Estimated by a model fitted to DFT

{"compound": "triclinic Mg₂V₂O₇ (010) deposited on monoclinic As₂Se₃ (010)", "method": "ML-predicted r2SCAN+rVV10", "work of separation W_sep [J/m^2]": 0.27}
{"compound": "P63/mmc Hf(10-10) on R-3m RbTbS2(10-11)", "method": "ML-predicted r2SCAN+rVV10", "remark": "this method failed a lab check: work of separation", "work of separation W_sep [J/m^2]": 1.6}
{"compound": "Fm-3m MgS(100) on Pnma SrSnO3(010)", "method": "ML-predicted r2SCAN+rVV10", "work of separation W_sep [J/m^2]": 0.92}
{"compound": "P-6m2 MoP(10-11) on Pnma TiB(101)", "method": "ML-predicted r2SCAN+rVV10", "work of separation W_sep [J/m^2]": 4.16}